Y3Pt on amorphous HfO2; ML-r2SCAN meta-GGA (remark: a learned potential made the glass); unrelaxed Wad: 3.6 J m-2
a-HfO2–NbPt interface, with 7 interfacial O atoms per nm²; ML-r2SCAN meta-GGA (remark: a learned potential made the glass); unrelaxed Wad: 3.5 J m-2
largely disordered RhZr on amorphous ZrO2; ML-r2SCAN meta-GGA (remark: a learned potential made the glass); unrelaxed Wad: 4.2 J m-2
a-ZrO2–crystalline MoBa interface; ML-r2SCAN meta-GGA (remark: a learned potential made the glass); unrelaxed Wad: 2.9 J m-2
a-ZrO2–crystalline Co3V interface; ML-r2SCAN meta-GGA (remark: a learned potential made the glass); unrelaxed Wad: 2.9 J m-2
InRu on amorphous HfO2 with 2 O/nm² between them; ML-r2SCAN meta-GGA (remark: a learned potential made the glass); unrelaxed Wad: 1.5 J m-2
a-ZrO2–largely disordered Au3Ca interface; ML-r2SCAN meta-GGA (remark: a learned potential made the glass); unrelaxed Wad: 2.1 J m-2
a-HfO2–La3Pd interface; ML-r2SCAN meta-GGA (remark: a learned potential made the glass); unrelaxed Wad: 3.1 J m-2
a-Al2O3–crystalline W3AlN4 interface; ML-r2SCAN meta-GGA (remark: a learned potential made the glass); unrelaxed Wad: 1.8 J m-2
a-Al2O3–AuFe interface; ML-r2SCAN meta-GGA (remark: a learned potential made the glass); unrelaxed Wad: 0.7 J m-2
a-ZrO2–Mo3Ca interface, with 2 interfacial O atoms per nm²; ML-r2SCAN meta-GGA (remark: a learned potential made the glass); unrelaxed Wad: 3.3 J m-2
Ta3Ca on amorphous ZrO2; ML-r2SCAN meta-GGA (remark: a learned potential made the glass); unrelaxed Wad: 3.0 J m-2